compound; symmetry; case; functional; remark; result
β-(Al₀.₂₅Ga₀.₇₅)₂O₃–β-Al₁.₂₅In₀.₅Ga₀.₂₅O₃ heterointerface grown on β-Al₁.₂₅Ga₀.₇₅O₃(001); -; -; an ML model of a dielectric-dependent hybrid with spin–orbit coupling; this method failed a lab check; valence band offset (β-Al₀.₅Ga₁.₅O₃ relative to β-Al₁.₂₅In₀.₅Ga₀.₂₅O₃) -0.01 eV
46.1SiO₂·25.8CaO·12.4Ga₂O₃·15.7ZrO₂ glass; -; -; ML-r²SCAN+rVV10; a learned potential made the glass; elastic modulus 80 GPa
C₁₀H₁₀BaO₈S₂; C2/c, #15; -; ML-r²SCAN+rVV10; -; estimated bandgap 3.54 eV
BiSc₃(BO₃)₄; R32, #155; C substituting for Bi (C_Bi); ML-DD-RSH-CAM; further charges may be stable; ε(+/0) − Ev 3.30 eV